# Values estimated by a neural network for known or invented materials (not first-principles results)

Crystal & Functional & Remark & Energy of formation from the elements [eV per atom] \\
\hline
amorphous Zn36In35Si23Ti6 oxide & ML-r2SCAN+rVV10 & a learned potential made the glass & -2.14 \\
amorphous boron-hydrogen (86 at.% B and 14 at.% H, ρ = 1.372 g/cm³) & ML-r2SCAN+rVV10 & a learned potential made the glass & 0.23 \\
amorphous Si69N20C11 at 2.309 g/cm³ & ML-r2SCAN+rVV10 & a learned potential made the glass & -0.08 \\
amorphous Ta$_{0.52}$Hf$_{0.3}$Mg$_{0.18}$O$_{2.08}$ & ML-r2SCAN+rVV10 & a learned potential made the glass & -3.24 \\
amorphous carbon-hydrogen (84 at.% C and 16 at.% H, ρ = 2.310 g/cm³) & ML-r2SCAN+rVV10 & a learned potential made the glass & 0.44 \\
amorphous Se$_{0.79}$In$_{0.11}$Si$_{0.1}$ & ML-r2SCAN+rVV10 & a learned potential made the glass & -0.23 \\
Co$_{0.7}$Fe$_{0.15}$B$_{0.15}$ glass & ML-DFT (r2SCAN) & a learned potential made the glass & 0.04 \\
amorphous N$_{0.84}$Ni$_{0.11}$Ta$_{0.05}$ & ML-DFT (r2SCAN) & a learned potential made the glass & -0.23 \\
amorphous Ge29Sb14Se57 & ML-r2SCAN+rVV10 & a learned potential made the glass & -0.16 \\
non-crystalline Ta-Ti-Hf-O (cation ratio Ta:Ti:Hf = 44:39:17) & ML-r2SCAN+rVV10 & a learned potential made the glass & -3.23 \\
amorphous silicon zirconium tantalum oxynitride (Zr/(Si+Zr+Ta) = 0.27, Ta/(Si+Zr+Ta) = 0.17, N/(N+O) = 0.05) & ML-r2SCAN+rVV10 & a learned potential made the glass & -3.02 \\
amorphous In$_{0.42}$Sn$_{0.4}$Ge$_{0.18}$O$_{1.79}$ & ML-r2SCAN+rVV10 & a learned potential made the glass & -1.76 \\
amorphous Ga75Al15Hf10 oxide & ML-r2SCAN+rVV10 & a learned potential made the glass & -2.38 \\
Co$_{0.34}$Fe$_{0.3}$Nb$_{0.2}$Mo$_{0.16}$ glass & ML-DFT (r2SCAN) & a learned potential made the glass & 0.16 \\
amorphous In$_{0.72}$Si$_{0.14}$Ti$_{0.14}$O$_{1.64}$ & ML-r2SCAN+rVV10 & a learned potential made the glass & -2.20 \\
amorphous Al63Ti37 oxide & ML-r2SCAN+rVV10 & a learned potential made the glass & -3.26 \\
amorphous Al46Ti32Si22 oxide & ML-r2SCAN+rVV10 & a learned potential made the glass & -3.16 \\
amorphous B$_{0.64}$La$_{0.27}$Sn$_{0.09}$O$_{1.54}$ & ML-r2SCAN+rVV10 & a learned potential made the glass & -2.85 \\
amorphous Zr$_{0.56}$Nb$_{0.31}$Y$_{0.13}$O$_{2.09}$ & ML-r2SCAN+rVV10 & a learned potential made the glass & -3.43 \\
Co$_{0.69}$Mg$_{0.21}$Nb$_{0.1}$ glass & ML-DFT (r2SCAN) & a learned potential made the glass & 0.12 \\
amorphous Se$_{0.61}$Ge$_{0.25}$Ga$_{0.14}$ & ML-r2SCAN+rVV10 & a learned potential made the glass & -0.33 \\
amorphous Si$_{0.59}$Ti$_{0.23}$Al$_{0.18}$O$_{1.91}$ & ML-r2SCAN+rVV10 & a learned potential made the glass & -3.05 \\
Zr$_{0.45}$Al$_{0.31}$Si$_{0.24}$ glass & ML-DFT (r2SCAN) & a learned potential made the glass & -0.50 \\
amorphous Ge28Te23S21Se28 & ML-r2SCAN+rVV10 & a learned potential made the glass & -0.14 \\